# Properties predicted by machine learning for materials that may not exist

formula & symmetry & method & hole polaron effective mass [m0] \\
\hline
AsON & I212121 & ML-r2SCAN & 2.68 \\
La3Al5O12 & Ia-3d & ML-r2SCAN & 5.7 \\
monoclinic Na$_2$TeO$_3$ & P2$_1$/c, monoclinic & ML-r2SCAN & 4.6 \\
monoclinic Na$_2$CeAcS$_4$ & P2/m, monoclinic & ML-r2SCAN+rVV10 and r2SCAN & 12.9 \\